Estimates, from a fitted model

For each compound: ML-estimated band-gap energy [eV]; ML-estimated bulk modulus [gigapascals]; ML-estimated melting point [K]; ML-estimated mean atomic volume [Å³]; ML-estimated Debye temperature [kelvins]
Y0.64Tl0.0052In0.1248Ga0.23N is 2.5, 140, 1869, 14.26, 454
Ta3In4H3S15 is 1.9, 32, 1009, 21.1, 214
Dy3Ga0.98Al0.02S6 is 2.8, 77, 1648, 22.4, 288
Ca2Ni0.4Mg0.6Si2O7 is 5.4, 110, 1799, 12.59, 545
LaTi0.1V0.9S2O is 0.64, 100, 1773, 17.56, 332
Dy2Se3 (dysprosium(III) selenide) is 1.8, 71, 1923, 25.4, 235
Cd1.8Mg0.2STe is 1.8, 50, 1301, 28.8, 181
Sm2K2Sb2Se9 is 1.4, 28, 1045, 28.6, 182
Na0.4K0.6Ag2PS4 is 2.9, 43, 966, 22.2, 226
PdCr2S4 is 0.9, 80, 1348, 16.91, 329
Te0.3PbSe0.35S0.05Br0.3 is 0.59, 37, 985, 30.8, 150
Fe2Y2S5 is 1.1, 75, 1618, 19.90, 302
Zn0.87Al0.13O is 3.6, 150, 2000, 11.77, 453
LaP0.08S1.92 is 2.6, 71, 1794, 23.7, 295
FeMg2F6 is 5.0, 100, 1365, 11.36, 555
Tm0.1Sc0.9GaO3 is 5.2, 200, 1995, 10.91, 607
Na2Zn0.95Cd0.05Ge2Se6 is 2.4, 24, 842, 26.1, 187
Er4Te3S4 is 1.5, 55, 1730, 26.9, 208
Tl0.98In0.8Sn0.02Se2 is 1.4, 25, 961, 28.1, 145
Ge0.8Sn0.2Sb2S4 is 1.5, 29, 828, 24.1, 223
TbNaSe2 is 3.0, 41, 1698, 25.8, 245
RbScCdSe3 (Cmcm) is 2.1, 30, 1327, 27.8, 192
Cs4Sn3Pb0.9Pd0.1I12 (Pnma) is 1.2, 14, 728, 45.6, 115
CuBiNd2S5 (Pnma) is 1.4, 69, 1454, 21.9, 266
PBiS2O8 is 4.0, 36, 836, 13.69, 314
InP0.95Sb0.05 is 1.2, 67, 1232, 25.7, 295
NaSN is 2.7, 20, 537, 18.16, 288
Rb2LiInTe2Cl14 is 3.2, 13, 598, 28.8, 154
Pt4Zn8Tb16Ca17O57 is 3.0, 140, 1902, 12.95, 410
Hg7.5P0.5As3.5Cl6 is 1.9, 31, 580, 25.8, 135
Ti4Ca2O9F2 is 3.3, 130, 1803, 11.73, 550
Zn0.94Y0.06O is 3.2, 140, 1942, 12.27, 419